Machine-learning estimates, not calculations

Task: estimate the ML-predicted HSE06 hybrid DFT result for the W-Li pair (W_Hf–Li_i) in HfZrO4 (Pc, no. 7) (atomically ordered alloy).
Answer: binding energy (positive if they attract) (W_Hf(-3) + Li_i(+1) → W_Hf–Li_i(-2)) 1.04 eV

Task: estimate the estimated HSE06 hybrid DFT result for the Sc-Cr pair (Sc_Ga–Cr_i) in zinc-blende GaAs (F-43m, no. 216) (remark: shallow levels aren't counted).
Answer: transition level above valence band (+2/+1) 0.14 eV